Surrogate-model predictions

When Cl on O's site next to N on O's site in θ-Al2O3 [C2/m] is calculated with ML-predicted HSE06 (remark: shallow levels aren't counted), the transition level above valence band (+1/0) is 2.04 eV.

When substitutional Ge on the Zr site neighboring substitutional Cd on the Zr site (GeZr–CdZr) in monoclinic ZrO<sub>2</sub> [#14] is calculated with surrogate HSE06, the binding energy (positive if they attract) (Fermi level at mid-gap) is 0.33 eV.